Approximate values from a learned model for known or invented materials

Formula, Space group, Method, Refractive index n_c at 589 nm
Cs2NaMg2H7, I4/mmm, ML-r²SCAN+rVV10 shifted to the HSE06 gap, 1.86